Estimates for ideal, clean interfaces

When Im-3m Fe(110) on R-3m HgIn(10-14) is calculated with estimated r²SCAN+rVV10, the work of interfacial separation is 2.48 J m⁻².

We ran estimated r²SCAN+rVV10 on the Pnma CaSnO3 (010)/P-4m2 CdZnTe2 (001) [zincblende (100)] interface and found that its work of interfacial separation is 0.86 J m⁻².

When the F-43m BP (100)/R3m Ga3PO7 (11-20) interface is calculated with estimated r²SCAN+rVV10, the work of interfacial separation is 2.95 J m⁻².

When P63/mmc Zr(10-10) on Ccce AuSn4(010) is calculated with estimated r²SCAN+rVV10, the work of interfacial separation is 2.75 J m⁻².

We ran estimated r²SCAN+rVV10 on the Fm-3m Al (110)/I4/mmm OsAl2 (110) interface (remark: this method failed a lab check: work of separation) and found that its work of interfacial separation is 2.94 J m⁻².

We ran estimated r²SCAN+rVV10 on Mo (110) deposited on Sc-terminated ScB2 (0001) (remark: this method has passed no lab check, and failed one on pairs that react) and found that its work of separation (WoS) is 3.73 J m⁻².

When the P63/mmc Na3As (0001)/P3121 GaPO4 (0001) interface is calculated with estimated r²SCAN+rVV10, the work of interfacial separation is 2.71 J m⁻².

We ran estimated r²SCAN+rVV10 on the Fd-3m LaMg2 (111)/F-43m BP (111)B interface (remark: this method failed a lab check: work of separation) and found that its work of interfacial separation is 3.25 J m⁻².

When the Pbam Ru5Si3 (010)/Fm-3m CeO2 (110) interface is calculated with estimated r²SCAN+rVV10 (remark: this method failed a lab check: work of separation), the work of interfacial separation is 2.79 J m⁻².

When the P6/mmm HfB2 (10-11)/Pm-3m YPt3 (100) interface is calculated with estimated r²SCAN+rVV10, the work of interfacial separation is 4.7 J m⁻².

We ran estimated r²SCAN+rVV10 on the Cmce Ga (111)/Pm-3n V3Sn (111) interface and found that its work of interfacial separation is 3.58 J m⁻².

We ran estimated r²SCAN+rVV10 on the F-43m AgI (100)/Ia-3 AgSbF6 (100) interface and found that its work of interfacial separation is 0.45 J m⁻².